Machine-learning estimates, not calculations

compound  space group  case  theory  remark  result
w-AlN  -  W–Li defect pair (W_{Al}–Li_{i})  estimated HSE06  -  binding energy Eb (> 0 is attractive) for W_{Al}⁻¹ + Li_{i}⁺¹ -> (W_{Al}-Li_{i})⁰ 1.31 eV
θ-Al2O3  C2/m  vacancy of Al next to interstitial Mn  surrogate HSE06  shallow levels aren't counted  donor level (+1/0) above Ev 1.36 eV
wurtzite GaN  P63mc, No. 186  In–Ti defect pair (In_{Ga}–Ti_{Ga})  surrogate HSE06  shallow levels aren't counted  donor level (+1/0) above Ev 2.88 eV
monoclinic ZrO2  P21/c, No. 14  In–W defect pair (In_{Zr}–W_{Zr})  ML-predicted HSE06  shallow levels aren't counted  double acceptor level (-1/-2) above Ev 5 eV